Estimates for ideal, clean interfaces

Compound  Theory  Remark  Work of separation [J/m²]
CoAl (110) on a β-silicon nitride-structured Si₃N₄ (10−10) substrate  ML-estimated r²SCAN+rVV10  this method failed its lab check  2.11
Pm-3m YMg(110) on P63/mmc Ti2GaN(0001)  ML-estimated r²SCAN+rVV10  -  3.08